Surrogate-model predictions

Cu₃Au(111)–YSi(010) (CrB structure) interface
functional: estimated r²SCAN+rVV10
remark: this method has passed no lab check, and failed one on pairs that react
interfacial cleavage energy: 2.64 J/m^2

Sr₃Ti₂O₇(001) grown on CaHBr(001)
functional: estimated r²SCAN+rVV10
work of separation (WoS): 0.36 J/m^2

MoGe₂(101) grown on LaN(100)
functional: estimated r²SCAN+rVV10
remark: this method failed a lab check: work of separation
work of separation (WoS): 1.69 J/m^2

SrNbO₃(101) grown on SrRuO₃(010)
functional: estimated r²SCAN+rVV10
work of separation (WoS): 3.91 J/m^2

TiIr₃(111) grown on TaSi₂(10-11)
functional: estimated r²SCAN+rVV10
work of separation (WoS): 4.49 J/m^2

NiB(010) grown on Rb₂Te(110)
functional: estimated r²SCAN+rVV10
remark: this method failed a lab check: work of separation
work of separation (WoS): 0.62 J/m^2

AuSn(10-11) grown on NdZn(111)
functional: estimated r²SCAN+rVV10
work of separation (WoS): 2.55 J/m^2

SnO(001) grown on perovskite CaSnO₃(001)
functional: estimated r²SCAN+rVV10
work of separation (WoS): 0.58 J/m^2

P-4m2 AlInP2(100) [zincblende (110)] on Fm-3m Ba2MgWO6(100)
functional: estimated r²SCAN+rVV10
work of separation (WoS): 1.1 J/m^2

YAg(110) grown on TiTe₂(0001)
functional: estimated r²SCAN+rVV10
work of separation (WoS): 1.57 J/m^2

PtSb(10-11) grown on TiAl(110)
functional: estimated r²SCAN+rVV10
work of separation (WoS): 3.21 J/m^2

HoTe(100) grown on RbBr(100)
functional: estimated r²SCAN+rVV10
remark: this method failed a lab check: work of separation
work of separation (WoS): 0.22 J/m^2

NbP(001) grown on SnSe(010) [Cmcm]
functional: estimated r²SCAN+rVV10
remark: this method failed a lab check: work of separation
work of separation (WoS): 2.51 J/m^2

tetragonal YSi₂(101) grown on CaTiO₃(010)
functional: estimated r²SCAN+rVV10
remark: this method failed a lab check: work of separation
work of separation (WoS): 1.72 J/m^2

ScB₂(11-20) grown on Er(10-10)
functional: estimated r²SCAN+rVV10
work of separation (WoS): 3.79 J/m^2

Cmcm ScGe(001) on Pm-3n V3Sb(110)
functional: estimated r²SCAN+rVV10
work of separation (WoS): 3.59 J/m^2

LaRh₂(100) grown on Nb₃Te(100)
functional: estimated r²SCAN+rVV10
work of separation (WoS): 4.31 J/m^2

ThNi₂(10-10) grown on Mo₃Ga(110)
functional: estimated r²SCAN+rVV10
work of separation (WoS): 5.38 J/m^2

Nb₂AlC(0001) grown on La₂O₂Te(103)
functional: estimated r²SCAN+rVV10
remark: this method failed a lab check: work of separation
work of separation (WoS): 1.94 J/m^2

YGe₃(001) grown on NdMg₂(111)
functional: estimated r²SCAN+rVV10
work of separation (WoS): 2.12 J/m^2

Bi₂Sn₂O₇(110) grown on RbHoO₂(10-14)
functional: estimated r²SCAN+rVV10
work of separation (WoS): 0.98 J/m^2

I4/m Ti4O5(001) on P42/mnm IrO2(110)
functional: estimated r²SCAN+rVV10
work of separation (WoS): 4.46 J/m^2

PtCoO₂(11-20) grown on TlI(001)
functional: estimated r²SCAN+rVV10
remark: this method failed a lab check: work of separation
work of separation (WoS): 0.95 J/m^2

Ni₃Se₂(10-11) grown on PdCoO₂(01-12)
functional: estimated r²SCAN+rVV10
work of separation (WoS): 1.48 J/m^2

Re(0001)–LaAlO₃(10−14) (rhombohedral perovskite structure) interface
functional: estimated r²SCAN+rVV10
remark: this method failed a lab check: a work of adhesion's change between two substrates
interfacial cleavage energy: 1.5 J/m^2

Fm-3m GdSb(100) on I4/mcm Ba3SiO5(001)
functional: estimated r²SCAN+rVV10
remark: this method failed a lab check: work of separation
work of separation (WoS): 0.81 J/m^2

TbZn(100) grown on V₃Sn(100)
functional: estimated r²SCAN+rVV10
work of separation (WoS): 3.46 J/m^2

CoGe(001) grown on Ir₄Si₅(001)
functional: estimated r²SCAN+rVV10
work of separation (WoS): 4 J/m^2

ZrGe(010) grown on SrMg₂N₂(10-11)
functional: estimated r²SCAN+rVV10
remark: this method failed a lab check: work of separation
work of separation (WoS): 1.42 J/m^2

Cu(001) on TaN-ended Ta2N(11−21) (ε-Fe2N structure)
functional: estimated r²SCAN+rVV10
remark: this method has passed no lab check, and failed one on pairs that react
interfacial cleavage energy: 3.36 J/m^2

Ag(001)–YSi(010) (CrB structure) interface
functional: estimated r²SCAN+rVV10
remark: this method has passed no lab check, and failed one on pairs that react
interfacial cleavage energy: 1.8 J/m^2

HoTe(100) grown on Mo₅Ge₃(100)
functional: estimated r²SCAN+rVV10
work of separation (WoS): 1.76 J/m^2